All values below are estimates from a machine-learned model of what the named method would give, not calculations or measurements. Some random noise has been added.

Result for the Sb_Si substitutional defect at the SiGe(001) face beneath a layer of Li (remark: an idealized interface), ML-r2SCAN level, segregation energy: about -0.7 eV.
For an interstitial Ti atom at the buried interface of TiAl3-covered Si(111) (remark: an idealized interface), the best-site segregation energy (interface minus semiconductor interior) at the ML-r2SCAN level of theory is about -1.48 eV.
We consider interstitial Nb at the plane of contact between ErBi and Si(111) (remark: an idealized interface), for which the ML-r2SCAN segregation energy per atom (most stable interface position minus a position inside the semiconductor) is -1.7 eV.
In the case of substitutional In in the interfacial region of Ni2Si/Ge(111) (remark: an idealized interface), the segregation energy from ML-r2SCAN is -1.3 eV.
